Machine-learning estimates, not calculations

ZrO2, Ge_int in charge state -2, tetragonal by estimated r2SCAN -> diffusion barrier 1.26 eV
zinc-blende GaSb, Na_Ga with a neighbouring V_Ga in the +1 charge state by surrogate r2SCAN -> hopping barrier for long-range diffusion 1.64 eV
LaAlO3, Cr(i) [+2], rhombohedral by ML-predicted r2SCAN -> migration barrier 1.7 eV
SiC (P63mc), In_C with a neighbouring V_C [+3], 4H by ML-predicted r2SCAN -> diffusion barrier 5.59 eV
ZnTe, Ag on Zn moving with a neighbouring V_Zn, q = -2, zinc-blende by surrogate HSE06 -> migration energy 1.25 eV
Al2O3, W on Al moving with a neighbouring V_Al, q = 0, θ-phase by estimated r2SCAN -> kinetic barrier to long-range diffusion 3.04 eV
Au (Fm-3m), Cr migration by the vacancy mechanism, fcc, on Au's site, paired with a vacancy of Au by estimated r2SCAN -> migration barrier 0.72 eV
La2O3, Pd_int carrying total charge +1, hexagonal by ML-predicted HSE06 -> migration barrier 0.8 eV
Si3N4, interstitial Ti atom carrying total charge +1, β-phase by ML-predicted HSE06 -> migration barrier 0.87 eV
Ga2O3 (C2/m), -3 state of La on the Ga site paired with a Ga vacancy, β-phase by ML-HSE06 -> migration enthalpy 2.32 eV
Sc2O3 (Ia-3), interstitial zirconium diffusion, bixbyite, charge +4 by ML-estimated r2SCAN -> rate-limiting migration barrier 2.29 eV
GaP (F-43m), Au on interstitial sites, q = +1, zinc-blende by ML-r2SCAN -> diffusion barrier 0.51 eV